Estimated by a model fitted to DFT

{"formula": "ZnO", "sg": "P63mc", "case": "Nb on interstitial sites [+4], wurtzite", "xc": "estimated HSE06", "diffusion barrier [eV]": 1.35}
{"formula": "TiO2", "sg": "I41/amd", "case": "Cu interstitial, q = +3, anatase", "xc": "ML-r2SCAN", "energy barrier for diffusion (excluding formation) [eV]": 1.13}
{"formula": "SiC", "case": "Li substituting Si and migrating via a Si vacancy, q = +1, 3C", "xc": "surrogate r2SCAN", "migration energy [eV]": 4.71}
{"formula": "WSe2", "sg": "P63/mmc", "case": "Zr migration by the interstitial mechanism, bulk 2H, charge +1", "xc": "ML-r2SCAN", "migration energy [eV]": 1.81}
{"formula": "GeO2", "sg": "P42/mnm", "case": "vacancy-mediated S_O (V_O partner), q = 0, rutile", "xc": "estimated r2SCAN", "diffusion barrier [eV]": 3.68}
{"formula": "CaF2", "case": "Si interstitial in charge state -2, fluorite-type", "xc": "ML-estimated r2SCAN", "migration barrier [eV]": 1.02}
{"formula": "MgO", "case": "Bi interstitial carrying total charge +3, rock-salt", "xc": "ML-predicted r2SCAN", "kinetic barrier to long-range diffusion [eV]": 2.31}
{"formula": "hexagonal La2O3", "case": "migration of the vanadium interstitial, q=+1", "xc": "estimated DFT-HSE06", "migration barrier [eV]": 1.22}
{"formula": "Si", "sg": "Fd-3m", "case": "C migration by the interstitial mechanism, diamond-cubic, charge +2", "xc": "ML-estimated HSE06", "migration barrier [eV]": 0.91}
{"formula": "ZrN", "sg": "Fm-3m", "case": "B on interstitial sites, rock-salt", "xc": "surrogate r2SCAN", "hopping barrier for long-range diffusion [eV]": 1.58}
{"formula": "GaAs", "sg": "F-43m", "case": "Ta on interstitial sites in charge state +5, zinc-blende", "xc": "ML-estimated r2SCAN", "long-range migration barrier [eV]": 2.35}
{"formula": "SnO2", "sg": "P42/mnm", "case": "migration of interstitial Ti, rutile, charge +2", "xc": "estimated HSE06", "migration energy [eV]": 1.2}